AlP/GaAs₁₋ₓPₓ (x = 0.5) (substrate: InP(110)) by ML-HSE06 with spin–orbit coupling (remark: this method failed a lab check) => valence band discontinuity ΔEv (positive if higher in AlP) -0.7 eV
BaAu₂SnS₄ (#50), vacancy on the sulfur sublattice, in the growth that favours it most by ML-r2SCAN+rVV10 with HSE06 band edges (remark: further charges may be stable) => formation energy (EF = Eg/2) 1.3 eV
amorphous P40Al36Si24 oxide by ML-r2SCAN (remark: a learned potential made the glass) => static dielectric constant 4.6
InP₁₋ₓSbₓ (x = 0.0625)/AlAs₁₋ₓSbₓ (x = 0.4375) (substrate: InP(001)) by ML-HSE06 with spin–orbit coupling (remark: this method failed a lab check) => conduction band discontinuity ΔEc (positive if higher in AlAs₀.₅₆₂₅Sb₀.₄₃₇₅) 0.6 eV
glassy Se-Te-Ag (16 at.% Te and 15 at.% Ag, balance Se) by ML-r2SCAN+rVV10 (remark: a learned potential made the glass) => modulus of elasticity in tension 22 GPa
ordered Co₃Sn₀.₇₅Ge₀.₂₅ (#123) by ML-r2SCAN => estimated electronic band gap 0.0 eV
Cr₃Ru/a-ZrO₂, with 7 interfacial O atoms per nm² by ML-r2SCAN (remark: a learned potential made the glass; this method failed a lab check) => eWF 4.6 eV
InAg (#123), (101) facet by an ML model of the study of adsorption in HSE06+D4 (starting from r2SCAN's structures) => adsorption energy of hydrogen from HSE06 with the D4 dispersion correction 0.3 eV
Na₃Ga(SbO₄)₂ (#12) by ML-r2SCAN => effective mass of holes 4 m0
CuHg₂GaS₄ (#121), at 300 K by ML-r2SCAN => isotope-pure lattice thermal conductivity (LTC) 1.1 W/m·K
SrCaCuAs₂ (#36) by ML-r2SCAN+rVV10 => plasma frequency 2.4 eV
Cu₂CdSiSe₄ (#121) by ML-r2SCAN => isotopically pure average lattice thermal conductivity at room temperature (r2SCAN, BTE) 3 W/m·K
Al₄Pt₃O₁₂ (#2), substitutional bismuth on the aluminum site by ML-r2SCAN with HSE06 band edges (remark: further charges may be stable) => acceptor ionization energy (0/−) 2.7 eV
Hf2AuAl2 (P4/mbm) by ML-r2SCAN => ρ(300 K) 45 μΩ cm
Mg₅Tl₂Ga₄SiNi₄ (#36) by ML-r2SCAN => bulk modulus 76 GPa
CsCu₂NbTe₄ (#33) by ML-r2SCAN+rVV10 => formation energy -0.6 eV atom⁻¹
amorphous Al85La10Mg5 oxynitride with 26% N by an ML model of a learned potential => density 3.5 g cm⁻³
Li₃In₃SiTe₄Se₄ (#7) by ML-r2SCAN and HSE06 => static εr 9
Ba₃Sc₃Zn₃Fe₄Pt₂ (#119) by ML-r2SCAN => estimated electronic band gap 0.0 eV
Ag₂CdPO₃N (#31) by ML-HSE06 => estimated electronic band gap 1.8 eV
LiHSO₄ (#2) by ML-r2SCAN+rVV10 => me* 0.6 m0
a-Zn₀.₇Ti₀.₃O₁.₃/1L MoS₂ by ML-r2SCAN with hybrid band edges (remark: a learned potential made the glass; this method failed a lab check) => conduction band offset (Zn₀.₇Ti₀.₃O₁.₃ relative to MoS₂) 1.5 eV
Zr₆Al₂RuS₃O₂₄ (#156) by ML-r2SCAN => estimated electronic band gap 1.5 eV
AlNbSeS (P3m1) by ML-r2SCAN => bulk modulus 53 GPa